Estimates for ideal, clean interfaces

* fcc Pb(111)/rhombohedral Sr3P2O8(0001) stack: ML-predicted r2SCAN+rVV10 (remark: this method failed a lab check: work of separation) work of separation 0.3 J/m²
* Fd-3m ScNi2(100) on I41/amd Mo2N(001): ML-predicted r2SCAN+rVV10 work of separation 3.3 J/m²